Machine-learning estimates, not calculations

Calculations on cubic ZrC(100)/tetragonal Ba$_{3}$In$_{2}$O$_{6}$(001) with ML-r²SCAN+rVV10 (remark: this method failed a lab check: work of separation) yield a work of separation per unit area of 1 J m-2.
With ML-r²SCAN+rVV10, we obtain for orthorhombic NiB(010)/cubic YPtSb(100) (remark: this method failed a lab check: work of separation) a work of separation per unit area of 2.3 J m-2.
With ML-r²SCAN+rVV10, we obtain for P213 PtAl(110) on R-3m PtCoO2(01-12) a work of separation per unit area of 2.3 J m-2.
Calculations on Fm-3m InTe(110) on Fm-3m Pt(100) with ML-r²SCAN+rVV10 yield a work of separation per unit area of 2.5 J m-2.
With ML-r²SCAN+rVV10, we obtain for cubic BN(110)/rhombohedral RbLaO$_{2}$(10$\bar{1}$4) a work of separation per unit area of 1.4 J m-2.
Calculations on cubic CoGa(110)/orthorhombic Nb$_{3}$B$_{4}$(101) with ML-r²SCAN+rVV10 yield a work of separation per unit area of 3.7 J m-2.
Calculations on rhombohedral RbDyO$_{2}$(10$\bar{1}$4)/cubic ZnS(110) with ML-r²SCAN+rVV10 yield a work of separation per unit area of 0.7 J m-2.
Calculations on hexagonal CuS(0001)/cubic SnTe(100) with ML-r²SCAN+rVV10 (remark: this method failed a lab check: work of separation) yield a work of separation per unit area of 0.9 J m-2.
Calculations on hexagonal V$_{2}$AlC(0001)/orthorhombic ZrO$_{2}$(100) with ML-r²SCAN+rVV10 (remark: this method failed a lab check: work of separation) yield a work of separation per unit area of 2.8 J m-2.
With ML-r²SCAN+rVV10, we obtain for cubic HoMg(100)/cubic NiO(100) (remark: this method failed a lab check: work of separation) a work of separation per unit area of 2 J m-2.
Calculations on monoclinic Ca$_{3}$WO$_{6}$(010)/rhombohedral MoS$_{2}$(0001) with ML-r²SCAN+rVV10 yield a work of separation per unit area of 0.4 J m-2.
With ML-r²SCAN+rVV10, we obtain for hexagonal CdS(10$\bar{1}$0)/cubic NaBr(100) a work of separation per unit area of 0.3 J m-2.
Calculations on tetragonal ZrS(001)/rhombohedral Sb(01$\bar{1}$5) with ML-r²SCAN+rVV10 yield a work of separation per unit area of 0.6 J m-2.
Calculations on tetragonal Nb$_{5}$Si$_{3}$(101)/hexagonal GaN(11$\bar{2}$0) with ML-r²SCAN+rVV10 (remark: this method failed a lab check: work of separation) yield a work of separation per unit area of 2.8 J m-2.
Calculations on Cmcm CaAg(001) on Pm-3m MgPd(111) with ML-r²SCAN+rVV10 yield a work of separation per unit area of 2.2 J m-2.
With ML-r²SCAN+rVV10, we obtain for Ru(0001) on N-ended Ta$_{2}$N(0001) (ε-Fe2N type) (remark: this method has passed no lab check, and failed one on pairs that react) an interface separation energy of 2.9 J m-2.